According to ML-r2SCAN, amorphous aluminum silicon lanthanum oxide (Al₀.₆Si₀.₂₆La₀.₁₄O₁.₆₃) (remark: a learned potential made the glass) has a static dielectric constant ε_0 of 9.4.

At the ML-r2SCAN level, amorphous Ni80Ta15Co5 oxide (remark: a learned potential made the glass) shows a static dielectric constant ε_0 of 13.9.